Approximate values from a learned model for possibly hypothetical materials:

formula	symmetry	functional	DOS(E_F) [per eV per atom]
La₈P₄S₃	P3̄	ML-r2SCAN+rVV10	0.502